| Formula | Symmetry | Functional | Interband ε$_{2}$ at 3 eV |
|---|---|---|---|
| Sr2Pd4MgSi3 | Cmme | ML-DFT-r2SCAN | 5.73 |
| Sc$_{2}$Ir$_{5}$GaFe$_{2}$ | P4/mbm | ML-DFT-r2SCAN | 19.6 |
| CeYCoPd | Amm2 | ML-DFT-r2SCAN | 14.0 |
| Mg$_{2}$Li$_{3}$Zn$_{3}$ | Pnma | ML-DFT-r2SCAN | 8.7 |
| SrCu2Zn10 | R-3c | ML-DFT-r2SCAN | 12.0 |
| LaYRh$_{4}$ | Immm | ML-DFT-r2SCAN | 16.8 |
| Y$_{7}$VCo$_{2}$Ni$_{14}$Sn$_{8}$ | R$\bar{3}$m | ML-DFT-r2SCAN | 11.0 |
| Li$_{3}$Zr$_{9}$Ti$_{6}$Cr$_{10}$In$_{2}$ | P4/mmm | ML-DFT-r2SCAN | 17.3 |
| Ti$_{6}$YRu$_{5}$ | Immm | ML-DFT-r2SCAN | 26.0 |
| W$_{2}$NiPt$_{3}$ | Pma2 | ML-DFT-r2SCAN | 28.4 |
| CeZn | Pm$\bar{3}$m | ML-DFT-r2SCAN | 9.6 |
| La$_{2}$Cu$_{3}$Zn$_{4}$Al | P$\bar{4}$m2 | ML-DFT-r2SCAN | 8.2 |
| Sr$_{2}$Pt$_{3}$GaSn$_{4}$ | P$\bar{4}$m2 | ML-DFT-r2SCAN | 8.5 |
| PaMn$_{5}$AgSbAs$_{2}$ | Amm2 | ML-r²SCAN+rVV10 | 12.9 |
| Se$_{3}$VGa$_{12}$ | P4/mmm | ML-DFT-r2SCAN | 20.7 |
| WRuOs$_{2}$ | Ama2 | ML-DFT-r2SCAN | 33.9 |